Approximate values from a learned model (not calculations)

Compound & Symmetry & Functional & Shear modulus G [GPa] \\
\hline
BaSn$_2$S$_3$ & Pm, No. 6 & ML-r2SCAN+rVV10 & 20.6 \\
Ba3SnTeS3 & Pm-3m & ML-r²SCAN & 23.1 \\
Y2CuZn3Al4 & P-4m2 & ML-r²SCAN & 51 \\
Tm6BiSb3S2 & C2/m & ML-r2SCAN+rVV10 & 48.6 \\